Estimated by a model fitted to DFT

Calculations on the +3 state of mobile interstitial B in YF3 (Pnma) (orthorhombic) with ML-estimated HSE06 yield a migration energy of 1.09 eV. Calculations on the -1 state of N on O moving with a neighbouring V_O in HfO2 (polar orthorhombic) with ML-r2SCAN yield a migration barrier of 2.88 eV. With ML-HSE06, we obtain for the first-neighbour pair formed by the Cu_Sn substitutional defect and C on the Sn sublattice in alpha-SnO (P4/nmm) a binding energy of the complex formed via C_Sn(0) + Cu_Sn(0) → C_Sn–Cu_Sn(0) of 0.6 eV. Calculations on the nearest-neighbour pair of C substituting for Zr and one Sr atom in place of a host Zr atom in monoclinic ZrO2 with ML-estimated HSE06 yield a pair binding energy at total charge -6 of -0.75 eV. With ML-predicted HSE06, we obtain for the N_i defect paired with one C atom in place of a host Ga atom at nearest-neighbour distance in beta-Ga2O3 (remark: shallow levels aren't counted) a transition level for +1/0 relative to the VBM of 2.14 eV. Calculations on Ta_i carrying total charge +5 in zinc-blende GaAs with ML-estimated r2SCAN yield a migration barrier of 2.14 eV. Calculations on the Ca_Al-Hf_Al complex in alpha-Al2O3 (R-3c) with estimated HSE06 (remark: shallow levels aren't counted) yield a 0/-1 level relative to the VBM of 7.19 eV. With ML-HSE06, we obtain for Ti on Ga's site next to interstitial Be in wurtzite GaN a reaction energy gain for Ti_Ga(0) + Be_i(+2) + e⁻ → Ti_Ga–Be_i(+1) of 0.68 eV.